Surrogate-model predictions

- R-3c Ni3C(01-12)/Fm-3m Al(111) interface: estimated r2SCAN+rVV10 work of separation W_sep 4.29 J/m²
- P63/mmc Ti(0001)/Cmcm TiSi2(010) interface: estimated r2SCAN+rVV10 work of separation W_sep 5.1 J/m²
- Pm-3m TmTl(110)/P6/mmm YCu5(10-10) interface: estimated r2SCAN+rVV10 work of separation W_sep 2.42 J/m²
- P4/nmm TaMoN(001)/P-4m2 Si3Ge(112) [diamond structure (110)] interface: estimated r2SCAN+rVV10 (remark: this method failed a lab check: work of separation) work of separation W_sep 1.9 J/m²
- Pm-3m ScAl3(100)/P-6m2 TaN(10-10) interface: estimated r2SCAN+rVV10 work of separation W_sep 3 J/m²
- P4/mmm MnAl(001)/R-3m CuGaO2(01-12) interface: estimated r2SCAN+rVV10 (remark: this method failed a lab check: work of separation) work of separation W_sep 1.81 J/m²
- Pbam Ru5Si3(110) on Pm-3m TmIn3(110): estimated r2SCAN+rVV10 work of separation W_sep 3.13 J/m²
- P63/mmc K3As(0001)/Fm-3m CdF2(111) interface: estimated r2SCAN+rVV10 work of separation W_sep 0.72 J/m²
- I-43d Cu15Si4(100)/R32 Ni3Se2(10-11) interface: estimated r2SCAN+rVV10 work of separation W_sep 1.67 J/m²
- Pm-3m CoGa(110)/Pmc21 AlInN2(100) [wurtzite (11-20)] interface: estimated r2SCAN+rVV10 (remark: this method failed a lab check: work of separation) work of separation W_sep 1.72 J/m²
- P63/mmc Ti2InN(0001) on Pm-3m LaMg(100): estimated r2SCAN+rVV10 work of separation W_sep 2.42 J/m²
- P42/mnm RuO2(100)/Pm-3m CuAu3(100) interface: estimated r2SCAN+rVV10 work of separation W_sep 1.65 J/m²
- Pm-3m KMgF3(100)/Ibam SiSe2(110) interface: estimated r2SCAN+rVV10 work of separation W_sep 0.21 J/m²
- P63/mmc Sr(0001) on Fddd TiSi2(001): estimated r2SCAN+rVV10 work of separation W_sep 1.7 J/m²
- I4/mcm TiSb2(110)/Fm-3m Ni(110) interface: estimated r2SCAN+rVV10 work of separation W_sep 3.06 J/m²
- P63/m Nb3Se4(11-20)/P-3m1 HfTe2(0001) interface: estimated r2SCAN+rVV10 work of separation W_sep 0.25 J/m²
- P4/mmm NbIr(100)/C2/c BeP2(110) interface: estimated r2SCAN+rVV10 (remark: this method failed a lab check: work of separation) work of separation W_sep 3.29 J/m²
- Cmcm CsCuO(110) on Pnnm RuSb2(010): estimated r2SCAN+rVV10 work of separation W_sep 0.5 J/m²
- R32 Ni3Se2(10-11)/C2/m Al2O3(100) interface: estimated r2SCAN+rVV10 (remark: this method failed a lab check: work of separation) work of separation W_sep 0.39 J/m²
- Fm-3m TaN(100)/P6222 CrSi2(10-10) interface: estimated r2SCAN+rVV10 (remark: this method failed a lab check: work of separation) work of separation W_sep 3.17 J/m²
- Fm-3m LuS(100) on Fm-3m CoSi2(111): estimated r2SCAN+rVV10 work of separation W_sep 1.99 J/m²
- I4/mmm In(001)/P21212 As2SO6(001) interface: estimated r2SCAN+rVV10 (remark: this method failed a lab check: work of separation) work of separation W_sep 0.32 J/m²
- P63/mmc Re(10-10) on Pbcn Mo2C(010): estimated r2SCAN+rVV10 work of separation W_sep 5.22 J/m²
- Fm-3m Ag(111) on P63mc ZnS(10-10) [4H polytype]: estimated r2SCAN+rVV10 (remark: this method failed a lab check: work of separation) work of separation W_sep 0.92 J/m²
- P42/mnm RuO2(110)/P-3m1 Sm2O2S(01-11) interface: estimated r2SCAN+rVV10 (remark: this method failed a lab check: work of separation) work of separation W_sep 1.61 J/m²
- Cc Cu2GeSe3(010)/Pnma SrSnO3(001) interface: estimated r2SCAN+rVV10 work of separation W_sep 1.22 J/m²
- R-3m Sr2NBr(0001)/Pm-3m CsCl(110) interface: estimated r2SCAN+rVV10 work of separation W_sep 0.18 J/m²
- Fm-3m ErSb(100)/Pm-3m LuPd(100) interface: estimated r2SCAN+rVV10 work of separation W_sep 2.04 J/m²
- P4/mmm PdHg(110)/P63/mmc Be(0001) interface: estimated r2SCAN+rVV10 work of separation W_sep 2.51 J/m²
- Fm-3m Ni(100) on F-43m GaP(110): estimated r2SCAN+rVV10 (remark: this method failed a lab check: work of separation) work of separation W_sep 3.05 J/m²
- Pbcn Rh2O3(100) on R-3c Cr2O3(01-12): estimated r2SCAN+rVV10 work of separation W_sep 3.62 J/m²
- R-3m Sr2NI(11-20)/R-3 SbI3(10-11) interface: estimated r2SCAN+rVV10 work of separation W_sep 0.75 J/m²